# Estimates from a network trained on simulations for real and hypothetical materials (not first-principles results)

Within ML-r2SCAN+rVV10, amorphous Ge21Se35Te44 (remark: a learned potential made the glass) is found to have a mass density (ρ) of 4.90 g/cc.

amorphous Si68Zr32 oxide was studied in ML-r2SCAN+rVV10 (remark: a learned potential made the glass), where its mass density (ρ) equals 3.11 g/cc.

Si22.6Sr13Mg6.3O45.3N12.8 glass was studied in ML-r2SCAN+rVV10 (remark: a learned potential made the glass), where its mass density (ρ) equals 3.39 g/cc.

Zn-Ga-Zr-Al-O glass (cation ratio Zn:Ga:Zr:Al = 53:25:12:10) was studied in ML-r2SCAN+rVV10 (remark: a learned potential made the glass), where its mass density (ρ) equals 5.15 g/cc.

Within ML-r2SCAN+rVV10, S-Te-As glass (9 at.% Te and 8 at.% As, balance S) (remark: a learned potential made the glass) is found to have a mass density (ρ) of 2.63 g/cc.

amorphous Fe63Ge31W6 oxide was studied in ML-r2SCAN+rVV10 (remark: a learned potential made the glass), where its mass density (ρ) equals 4.87 g/cc.

Within ML-r2SCAN+rVV10, Zr-Lu-O glass (cation ratio Zr:Lu = 76:24) (remark: a learned potential made the glass) is found to have a mass density (ρ) of 6.39 g/cc.

Within ML-r2SCAN+rVV10, (Zr0.65Si0.35)O2 glass (remark: a learned potential made the glass) is found to have a mass density (ρ) of 4.34 g/cc.

amorphous Pb18As27Te55 was studied in ML-r2SCAN+rVV10 (remark: a learned potential made the glass), where its mass density (ρ) equals 5.95 g/cc.

Within ML-r2SCAN+rVV10, amorphous Zn72La28 oxide (remark: a learned potential made the glass) is found to have a mass density (ρ) of 5.86 g/cc.

Within ML-r2SCAN+rVV10, Si-Ti-Ba-O glass (cation ratio Si:Ti:Ba = 90:6:4) (remark: a learned potential made the glass) is found to have a mass density (ρ) of 2.41 g/cc.

Sb-S-As glass (25 at.% S and 21 at.% As, balance Sb) was studied in ML-r2SCAN+rVV10 (remark: a learned potential made the glass), where its mass density (ρ) equals 5.21 g/cc.

Within ML-r2SCAN+rVV10, Se-Ge-Ti glass (30 at.% Ge and 8 at.% Ti, balance Se) (remark: a learned potential made the glass) is found to have a mass density (ρ) of 4.29 g/cc.

Mg-K-B-O glass (cation ratio Mg:K:B = 77:12:11) was studied in ML-r2SCAN+rVV10 (remark: a learned potential made the glass), where its mass density (ρ) equals 2.73 g/cc.

amorphous Si72La25Al3 oxynitride with 56% N was studied in ML-r2SCAN+rVV10 (remark: a learned potential made the glass), where its mass density (ρ) equals 4.00 g/cc.

Co-Cr-Te glass (11 at.% Cr and 10 at.% Te, balance Co) was studied in ML-DFT-r2SCAN (remark: a learned potential made the glass), where its mass density (ρ) equals 8.45 g/cc.